Predictions of a model fitted to DFT for known or invented materials.

We ran ML-HSE06, on the structure from B3LYP on Tb<sub>2</sub>TiTe<sub>5</sub>O<sub>15</sub> (C2/m) and found that its electronic permittivity in HSE06 is 4.2.
When Fm-3m TaN (100) with an I4/mcm KN<sub>3</sub> (100) overlayer is calculated with ML-r²SCAN+rVV10 (remark: this method failed a lab check), the work of separation is 0.8 J/m².
We ran ML-r²SCAN+rVV10 with HSE06 band edges on a selenium vacancy (V<sub>Se</sub>) in Cu<sub>2</sub>FeSiSe<sub>4</sub> (I-42m) (in the growth regime where the defect forms most readily) (remark: further charges may be stable) and found that its formation energy with Fermi level in mid gap is 2.2 eV.
When Ca<sub>2</sub>RuSN (P4/mmm) is calculated with ML-r2SCAN, the formation energy is -1.1 eV/atom.
We ran an ML model of a dielectric-dependent hybrid with spin–orbit coupling on the β-Ga<sub>0.75</sub>Al<sub>1.25</sub>O<sub>3</sub>/β-Ga<sub>1.75</sub>In<sub>0.25</sub>O<sub>3</sub> interface grown on β-In<sub>0.5</sub>Ga<sub>1.5</sub>O<sub>3</sub>(001) (remark: this method failed a lab check) and found that its electron barrier from the first layer into the second is -1.1 eV.
When (PbO)<sub>0.765</sub>(Al<sub>2</sub>O<sub>3</sub>)<sub>0.235</sub> glass is calculated with ML-r²SCAN+rVV10 (remark: a learned potential made the glass), the formation energy is -2.0 eV/atom.
We ran ML-r2SCAN on La<sub>8</sub>Y<sub>6</sub>Mg (R-3) and found that its bulk modulus is 28 GPa.
We ran ML-r²SCAN+rVV10 with HSE06 band edges on F-43m BeS(111)B on I41/amd TiO2(101) and found that its valence offset (film less substrate) is 2.1 eV.
When Mo<sub>3</sub>N<sub>4</sub>H (P3m1) is calculated with ML-PBEsol, the predicted band gap is 0.0 eV.
When a (001) slab of Hf<sub>30</sub>Ta<sub>4</sub>V<sub>3</sub>ReSb<sub>19</sub> (I4/m) is calculated with ML-r2SCAN, the surface energy is 1.5 J/m2.
We ran ML-HSE06 on Ba<sub>8</sub>Zr<sub>7</sub>TiO<sub>24</sub> (Pm-3m) and found that its predicted band gap is 4.2 eV.
We ran ML-r²SCAN+rVV10 with HSE06 band edges on a praseodymium dopant on a cadmium site (Pr<sub>Cd</sub>) in MgCdTe<sub>2</sub> (I-42d) (in the growth regime where the defect forms most readily) (remark: further charges may be stable) and found that its formation energy with Fermi level in mid gap is 1.3 eV.